- Li3Zn2SbO6 (C2/m), Te at the Sb position (TeSb): ML-r²SCAN with HSE06 band edges (remark: further charges may be stable) charge-state transition level (+/0) referenced to the VBM 3.79 eV